Surrogate-model predictions

| crystal | functional | interface separation energy [J/m^2] |
|---|---|---|
| CsCl-type TiTc(110) on cubic SrHg(110) | ML-predicted r2SCAN+rVV10 | 2.1 |
| hexagonal Hf₂S(0001) on hexagonal Ru(0001) | ML-predicted r2SCAN+rVV10 | 5.18 |